Surrogate-model predictions

## zinc-blende AlAs, Be on Al's site next to Ni on Al's site
surrogate HSE06 results
remark: shallow levels aren't counted
transition level above valence band (-1/-2): 0.98 eV

## monoclinic ZrO2, Na_Zr-V_Zr complex
ML-HSE06 results
remark: shallow levels aren't counted
ε(-3/-5) above the valence band maximum: 2.41 eV

## wurtzite GaN, complex of C replacing a N atom and interstitial F
surrogate HSE06 results
remark: shallow levels aren't counted
transition level above valence band (+4/+2): 0.36 eV

## beta-Ga2O3, interstitial Ga beside a Li atom occupying a Ga site
ML-estimated HSE06 results
remark: shallow levels aren't counted
+2/+1 level relative to the VBM: 0.72 eV

## cubic diamond (C), complex of an oxygen atom occupying a carbon site and selenium on the carbon site
ML-estimated HSE06 results
remark: shallow levels aren't counted
(+1/0) level measured from the valence band maximum: 2.27 eV

## rutile TiO2 (P42/mnm), Mg at a site normally held by Ti next to the Nb-on-Ti substitution
ML-predicted HSE06 results
remark: shallow levels aren't counted
(-1/-2) level measured from the valence band maximum: 3.23 eV

## molybdenite (MoS2) (P63/mmc), Ge on Mo's site next to Ti on Mo's site
ML-estimated HSE06 results
remark: shallow levels aren't counted
0/-1 charge-state transition energy above the VBM: 0.06 eV

## monoclinic HfO2 (P21/c), nearest-neighbour configuration of the N interstitial and Lu at a site normally held by Hf
estimated HSE06 results
remark: shallow levels aren't counted
ε(+2/+1) above the valence band maximum: 1.25 eV

## crystalline InGaZnO4, with Ga and Zn ordered in rows, P_In substitutional defect with the O_i defect as its nearest neighbour
estimated HSE06 results
remark: shallow levels aren't counted
energy of the +2/0 transition above the valence band top: 1.81 eV

## bixbyite Y2O3, Be in place of one Y atom next to a Ta atom occupying an Y site
ML-predicted HSE06 results
remark: shallow levels aren't counted
thermodynamic charge transition level (+2/+1) from the valence band: 0.78 eV

## ZnTe (F-43m), As_Zn-V_Te complex
ML-estimated HSE06 results
remark: shallow levels aren't counted
ε(+3/+2) referenced to the valence band edge: 0.19 eV

## α-quartz SiO2, single O interstitial and the Zn-on-Si substitution on neighbouring sites
ML-predicted HSE06 results
remark: shallow levels aren't counted
position of the +1/0 level above the VBM: 1.18 eV

## BN (F-43m), Be on B's site next to Ca on B's site
ML-HSE06 results
remark: shallow levels aren't counted
E(-1/-2) − E_VBM: 2.41 eV

## zinc-blende InP (F-43m), Re_In-Si_In complex
ML-estimated HSE06 results
remark: shallow levels aren't counted
(+3/+2) level measured from the valence band maximum: 0.34 eV

## zinc-blende SiGe, complex of gallium substituting for silicon and platinum on the germanium site, an ordered alloy
surrogate HSE06 results
remark: shallow levels aren't counted
transition level above valence band (0/-1): 0.44 eV

## HfSiO4 (I41/amd), empty Hf lattice site paired with the La_Hf substitutional defect at nearest-neighbour distance
ML-HSE06 results
remark: shallow levels aren't counted
transition level above valence band (-1/-3): 2.02 eV